Estimated by a model fitted to DFT

Within ML-estimated r2SCAN+rVV10, I4/mmm La2BiO2(101) on P63/mmc BaAgSb(10-12) (remark: this method failed a lab check: work of separation) is found to have a separation work of 0.95 J/m². a half-Heusler NdPdBi (100)/cubic NaBr (100) stack was studied in ML-estimated r2SCAN+rVV10, where its separation work equals 0.38 J/m². R-3m Ba3Nb2O8(0001) on P-3m1 MgBr2(0001) was studied in ML-estimated r2SCAN+rVV10, where its separation work equals 0.22 J/m². a tetragonal Bi2O2Se (101)/β-ZrMo2O8 (20-1) stack was studied in ML-estimated r2SCAN+rVV10, where its separation work equals 0.63 J/m². Within ML-estimated r2SCAN+rVV10, a hexagonal Nb2AlC (0001)/hexagonal Ba4Ta2O9 (0001) stack (remark: this method failed a lab check: work of separation) is found to have a separation work of 0.65 J/m². Within ML-estimated r2SCAN+rVV10, a body-centered tetragonal In (110)/monoclinic NbTe2 (10-1) stack is found to have a separation work of 0.63 J/m². a η′-Cu6Sn5 (001)/PuBr3-type DyCl3 (001) stack was studied in ML-estimated r2SCAN+rVV10 (remark: this method failed a lab check: work of separation), where its separation work equals 0.42 J/m². Within ML-estimated r2SCAN+rVV10, a cubic Ir (100)/ilmenite-type CaSnO3 (01-12) stack (remark: this method failed a lab check: work of separation) is found to have a separation work of 1.85 J/m².